Surrogate-model predictions

surrogate HSE06 predicts that O in place of one N atom next to Sc in place of one B atom in zinc-blende BN has a pair binding energy at total charge 0 of 1.62 eV.
estimated HSE06 gives the +2 state of the Se_O-V_O pair in hafnon, HfSiO4 a migration energy of 3.06 eV.
ML-HSE06 gives Si on Hf's site next to interstitial Na in monoclinic HfO2 (remark: shallow levels aren't counted) a +1/0 thermodynamic level (from VBM) of 4.51 eV.
ML-estimated HSE06 gives the C_O-Cr_i pair in bixbyite In2O3 (Ia-3) a binding energy (positive if they attract) (Fermi level at the host's own trapped hole's level) of -4.31 eV.
ML-estimated HSE06 predicts that In replacing a Hf atom paired with Ti on the Hf site in Hf0.5Zr0.5O2 in hafnia's polar orthorhombic form, with Hf and Zr in alternate (001) planes (remark: shallow levels aren't counted) has a -1/-2 charge-state transition energy above the VBM of 3.93 eV.
ML-predicted r2SCAN gives vacancy-mediated B_N (V_N partner) in ZrN (Fm-3m) (rock-salt) a migration barrier of 4.16 eV.
ML-predicted HSE06 predicts that Zn on the La sublattice and an extra Li atom between lattice sites side by side in rhombohedral LaAlO3 has a binding energy (positive if they attract) (between neutral defects) of 5.54 eV.
ML-HSE06 gives the first-neighbour pair formed by a single Zr vacancy and one Nb atom in place of a host Si atom in ZrSiO4 (I41/amd) (remark: shallow levels aren't counted) a transition level below conduction band (-1/-3) of 4.62 eV.
ML-HSE06 predicts that the 1NN complex of a single Ga atom replacing Si with the Pd_C substitutional defect in 4H-SiC has a binding energy (positive if they attract) (Fermi level at the valence band's top) of 1.95 eV.
ML-HSE06 predicts that S on O's site next to Sc on Al's site in alpha-Al2O3 has a binding energy of the complex formed via S_O(0) + Sc_Al(-2) → S_O–Sc_Al(-2) of 0.76 eV.
surrogate r2SCAN predicts that Fe in interstitial configuration carrying total charge +3 in ZnO (wurtzite) has a kinetic barrier to long-range diffusion of 0.81 eV.
ML-predicted HSE06 predicts that C substituting for O paired with a S atom occupying an O site in baddeleyite (ZrO2) (remark: shallow levels aren't counted) has a +8/+6 level relative to the VBM of 0.91 eV.
ML-HSE06 predicts that the Be_Mo-Re_Mo complex in bulk 2H-MoS2 (remark: shallow levels aren't counted) has a E(-1/-2) − E_VBM of 0.9 eV.
estimated HSE06 gives a Zn interstitial beside substitutional Ge on the Ga sublattice in InGaZnO4 (P2/m) (an ordered alloy) an equilibrium binding energy at the valence band's top of -0.95 eV.
ML-predicted HSE06 predicts that a complex of magnesium at a tin site and a vacant oxygen site in rutile SnO2 (remark: shallow levels aren't counted) has a ε(+1/0) referenced to the valence band edge of 0.57 eV.
ML-estimated HSE06 predicts that a F interstitial beside a Te atom occupying a C site in diamond (remark: shallow levels aren't counted) has a thermodynamic charge transition level (+1/0) from the valence band of 3.88 eV.
ML-estimated HSE06 predicts that the nearest-neighbour pair of W substituting for La and one Sn atom in place of a host La atom in hexagonal La2O3 has a reaction energy gain for Sn_La(+1) + W_La(+1) → Sn_La–W_La(+2) of 0.32 eV.
ML-HSE06 predicts that a nearest-neighbor pair of a Co atom at an interstitial site and N replacing an As atom in zinc-blende GaAs (F-43m) has a binding energy (positive if they attract) (N_As(0) + Co_i(+1) + 2 e⁻ → N_As–Co_i(-1)) of 0.16 eV.
ML-estimated HSE06 predicts that the Mo_In-V_Ga pair in CuAu-I ordered InGaAs2 (P-4m2) (an ordered alloy) has a binding energy (positive if they attract) (between neutral defects) of 0.95 eV.
ML-predicted HSE06 gives the 1NN complex of the Co interstitial with substitutional P on the Ge site in quartz-type GeO2 a binding energy (positive if they attract) (P_Ge(+1) + Co_i(-1) → P_Ge–Co_i(0)) of 1.65 eV.
estimated HSE06 gives substitutional Ga on the In site and one Na atom in an interstitial position side by side in zinc-blende InP a binding energy of the pair in charge state +1 of 0.02 eV.
ML-estimated HSE06 gives interstitial Be next to interstitial Ga in alpha-GaN a binding energy (positive if they attract) (Fermi level at the conduction band's bottom) of 0.7 eV.
surrogate HSE06 predicts that P on Te's site next to Re on Cd's site in sphalerite-type CdTe has a pair binding energy at total charge 0 of 0.53 eV.
ML-HSE06 predicts that the O_S-Cu_i pair in bulk 2H-WS2 (remark: shallow levels aren't counted) has a transition level above valence band (0/-1) of 1.46 eV.
estimated HSE06 gives Fe substituting for Al paired with Sn in place of one Al atom in wurtzite AlN (P63mc) an energy gain upon Fe_Al(-1) + Sn_Al(-1) → Fe_Al–Sn_Al(-2) of -0.11 eV.
ML-predicted HSE06 predicts that Cl replacing an O atom paired with Ta at an Y site in cubic Y2O3 (Ia-3) has a binding energy for Cl_O(+1) + Ta_Y(+2) → Cl_O–Ta_Y(+3) of -0.25 eV.
ML-predicted HSE06 gives the nearest-neighbour pair of the Te_O substitutional defect and a single Ti atom replacing Be in wurtzite BeO (remark: shallow levels aren't counted) a transition level above valence band (+2/+1) of 4.21 eV.
ML-estimated HSE06 predicts that the Na interstitial adjacent to the P_Si substitutional defect in diamond cubic Si (Fd-3m) (remark: shallow levels aren't counted) has a +2/0 level relative to the VBM of 0.84 eV.
estimated HSE06 predicts that mobile interstitial P in charge state +1 in Ge (diamond-cubic) has a hopping barrier for long-range diffusion of 0.51 eV.
ML-HSE06 predicts that the V_As-Mn_i complex in zinc-blende BAs (remark: shallow levels aren't counted) has a ε(+1/0) above the valence band maximum of 0.39 eV.
surrogate HSE06 gives Ca on Sc's site next to interstitial H in bixbyite Sc2O3 (remark: shallow levels aren't counted) a +1/0 ionization level above the VBM of 0.41 eV.
ML-predicted HSE06 gives a single N interstitial immediately neighbouring a single O vacancy in α-quartz SiO2 (P3221) a E_B (neutral) of 2.31 eV.